Ca2NiFeN2 (space group Pmmm), neutral N-site vacancy, N-rich by ML-r2SCAN => formation energy 3.28 eV